Surrogate-model predictions

| Crystal | Symmetry | System | Functional | Result |
|---|---|---|---|---|
| ZnSe | - | +2 state of the interstitial Sn atom, zinc-blende | ML-r2SCAN | long-range migration barrier 0.97 eV |
| CdTe | F-43m | N_Te with a neighbouring V_Te [+1], zinc-blende | ML-estimated r2SCAN | migration barrier 1.51 eV |
| SnO | P4/nmm | -2 state of S on interstitial sites, tetragonal | ML-r2SCAN | migration enthalpy 0.57 eV |
| zinc-blende BAs | - | Si interstitial with charge 0 | ML-predicted r2SCAN | kinetic barrier to long-range diffusion 1.08 eV |
| rock-salt TiN | - | He interstitial | ML-estimated r2SCAN | migration barrier 0.73 eV |
| bixbyite Y2O3 | - | interstitially diffusing P in charge state -1 | ML-estimated HSE06 | long-range migration barrier 1.43 eV |
| C | Fd-3m | interstitial chlorine diffusion, diamond-cubic, charge 0 | ML-HSE06 | migration barrier 1.99 eV |
| YOF | R-3m | Si atom at an interstitial site in charge state 0, rhombohedral | ML-r2SCAN | migration barrier 1.46 eV |
| Ir | - | Pd(Ir) diffusing via V(Ir), fcc | ML-predicted r2SCAN | migration energy 2.48 eV |
| CaF2 | - | 0 state of interstitially diffusing S, fluorite-type | ML-predicted HSE06 | activation energy for migration 0.69 eV |
| InGaAs2 | P-4m2 | migration of interstitial boron, ordered zinc-blende, charge +3 | ML-predicted HSE06 | long-range migration barrier 1.26 eV |
| quartz-type GeO2 | - | +1 state of the interstitial Pt atom | surrogate r2SCAN | migration barrier 0.73 eV |
| BeO | - | I_O with a neighbouring V_O carrying total charge +1, wurtzite | ML-estimated r2SCAN | kinetic barrier to long-range diffusion 5.15 eV |
| GaAs | F-43m | vacancy-mediated F diffusion, zinc-blende, on As's site, paired with a vacancy of As, charge -1 | ML-predicted HSE06 | migration barrier 2.58 eV |
| zinc-blende ZnS | - | Ge_Zn + V_Zn complex with charge -2 | ML-HSE06 | long-range migration barrier 1.78 eV |
| Sc2O3 | Ia-3 | Sc-site Sr with an adjacent Sc vacancy [-4], bixbyite | estimated r2SCAN | migration barrier 2.69 eV |
| NiSi2 | Fm-3m | O hopping via vacancies, fluorite-type, on Ni's site, paired with a vacancy of Ni | ML-predicted r2SCAN | migration enthalpy 2.94 eV |
| SnO2 | P42/mnm | interstitially diffusing C with charge 0, rutile | surrogate HSE06 | migration enthalpy 1.64 eV |
| Si | - | Cr(i) in charge state +1, diamond-cubic | surrogate HSE06 | migration energy 0.73 eV |
| wurtzite ZnO | - | Bi on interstitial sites in charge state +3 | surrogate HSE06 | kinetic barrier to long-range diffusion 1.3 eV |
| BN | P63/mmc | migration of interstitial K, hexagonal, charge +1 | ML-estimated HSE06 | migration barrier 0.31 eV |
| HfO2 | - | diffusing Se interstitials, q = -2, monoclinic | ML-estimated r2SCAN | migration energy 1.89 eV |
| ZrSiO4 | I41/amd | Sn_int(0), zircon-type | surrogate HSE06 | hopping barrier for long-range diffusion 0.37 eV |
| LaAlO3 | - | Si interstitial in charge state 0, rhombohedral | surrogate r2SCAN | activation energy for migration 1.27 eV |